Machine-learning estimates, not calculations

surrogate HSE06 predicts that the Cu_Hf-W_Hf pair in HfZrO4 (Pc) (an ordered alloy) has an energy gain upon Cu_Hf(-3) + W_Hf(-2) → Cu_Hf–W_Hf(-5) of -0.42 eV.
ML-estimated HSE06 predicts that B in place of one C atom paired with Te substituting for Si in 3C-SiC has a pair binding energy for a Fermi level at the conduction band's bottom of 1.81 eV.
surrogate HSE06 gives a F_i interstitial beside sulfur on the oxygen site in alpha-quartz GeO2 a binding energy associated with S_O(0) + F_i(-1) → S_O–F_i(-1) of 0.46 eV.
ML-predicted HSE06 predicts that the Li_Sc-Ni_i pair in cubic Sc2O3 (Ia-3) has a binding energy (Fermi level at mid-gap) of 1.53 eV.
ML-HSE06 predicts that a complex of the K_i defect and F substituting for O at nearest-neighbour separation in monoclinic HfO2 has an equilibrium binding energy at the host's own trapped hole's level of -0.14 eV.
ML-predicted HSE06 gives Mg on Si's site next to P on Si's site in zircon-type ZrSiO4 (remark: shallow levels aren't counted) a 0/-1 ionization level above the VBM of 1.25 eV.
surrogate HSE06 gives Ag replacing a Zn atom paired with an Y_Zn substitution in wurtzite ZnO (remark: shallow levels aren't counted) a +1/0 transition level relative to the CBM (downward) of 1.8 eV.
ML-predicted HSE06 predicts that a complex of W substituting for Ga and interstitial Na in wurtzite GaN (remark: shallow levels aren't counted) has a transition level above valence band (+2/+1) of 2.36 eV.
ML-HSE06 gives Lu at a Sr site paired with Sr in place of one O atom in tetragonal SrTiO3 (remark: shallow levels aren't counted) a +5/+3 level relative to the VBM of 2.16 eV.
estimated HSE06 gives interstitial Mn paired with the Hf-on-In substitution at nearest-neighbour distance in cubic InP (F-43m) a neutral binding energy of 0.16 eV.
ML-HSE06 predicts that the Pd_Si-Mn_i pair in diamond cubic Si (Fd-3m) has a binding energy (attraction positive) for Pd_Si(-1) + Mn_i(0) → Pd_Si–Mn_i(-1) of 1.43 eV.
ML-HSE06 predicts that the Ti monovacancy adjacent to Ni at an interstitial site in rutile TiO2 has a binding energy with the Fermi level at mid-gap of 1.36 eV.
estimated HSE06 gives a complex of substitutional magnesium on the aluminum sublattice and sulfur substituting for oxygen in α-Al2O3 an energy gain upon Mg_Al(-1) + S_O(0) → Mg_Al–S_O(-1) of 0.01 eV.
ML-predicted HSE06 predicts that one O atom in an interstitial position directly beside an extra Li atom between lattice sites in beta-Ga2O3 (C2/m) has a binding energy of the pair in charge state +1 of 0.31 eV.
ML-HSE06 predicts that the S_C-Li_i pair in diamond (C) has a binding energy (attraction positive) for S_C(0) + Li_i(+1) → S_C–Li_i(+1) of 1.78 eV.
ML-predicted HSE06 gives the O_Ge substitutional defect and Zn occupying one Ge site on neighbouring sites in germanium (remark: shallow levels aren't counted) a E(0/-1) − E_VBM of 0.71 eV.
ML-predicted HSE06 predicts that one Y atom in place of a host Hf atom immediately neighbouring Ge occupying one Hf site in HfSiO4 (I41/amd) has a binding energy for E_F pinned at the valence band's top of 0.25 eV.
ML-predicted r2SCAN predicts that mobile interstitial N in charge state +1 in SnO (tetragonal) has a migration enthalpy of 1.14 eV.
surrogate HSE06 predicts that substitutional magnesium on the gallium sublattice paired with interstitial lithium in InGaZnO4 (P2/m) (an ordered alloy) (remark: shallow levels aren't counted) has a +1/0 thermodynamic level (from VBM) of 0.04 eV.
surrogate r2SCAN predicts that migration of interstitial He in CdTe (F-43m) (zinc-blende, charge 0) has an energy barrier for diffusion (excluding formation) of 0.62 eV.
surrogate HSE06 gives an As atom occupying a N site next to a N_i interstitial in h-BN (P63/mmc) an energy released by the reaction As_N(0) + N_i(0) → As_N–N_i(0) of 2.32 eV.
estimated r2SCAN predicts that mobile interstitial C carrying total charge +2 in BAs (zinc-blende) has an energy barrier for diffusion (excluding formation) of 1.17 eV.
surrogate HSE06 predicts that a Re_Ga substitution beside boron at a gallium site in zinc-blende GaP (F-43m) (remark: shallow levels aren't counted) has a position of the +2/+1 level above the VBM of 0.42 eV.
ML-estimated HSE06 predicts that an empty Si lattice site directly beside one Be atom in place of a host Si atom in alpha-quartz SiO2 (P3221) has a binding energy of the 0 complex of 2.36 eV.